Surrogate-model predictions

surrogate r2SCAN+rVV10 run on P63/mmc Ru(10-10) on P-3m1 BaMg2Bi2(0001) (remark: this method failed a lab check: work of separation) finished: work of separation = 2.49 J/m²
surrogate r2SCAN+rVV10 run on Li(110) on LiCl(110) (rock salt structure) (remark: this method failed a lab check: a work of adhesion's change between two substrates) finished: work of separation = 0.54 J/m²
surrogate r2SCAN+rVV10 run on orthorhombic Y3Ge4 (001)/C49 ZrSi2 (001) interface finished: work of separation = 1.8 J/m²
surrogate r2SCAN+rVV10 run on Fm-3m ThSe(100) on P42/mnm ZnF2(101) (remark: this method failed a lab check: work of separation) finished: work of separation = 1.18 J/m²
surrogate r2SCAN+rVV10 run on orthorhombic Hf3AlN (010)/orthorhombic Rb2P3 (001) interface (remark: this method failed a lab check: work of separation) finished: work of separation = 0.62 J/m²
surrogate r2SCAN+rVV10 run on Pm-3m NbRh3(100) on Fd-3m ZrW2(110) finished: work of separation = 5.4 J/m²
surrogate r2SCAN+rVV10 run on orthorhombic Zr3AlN (010)/tetragonal Sn (101) interface finished: work of separation = 3.2 J/m²
surrogate r2SCAN+rVV10 run on hexagonal Zr (10-11)/rhombohedral CdCl2 (0001) interface (remark: this method failed a lab check: work of separation) finished: work of separation = 2.01 J/m²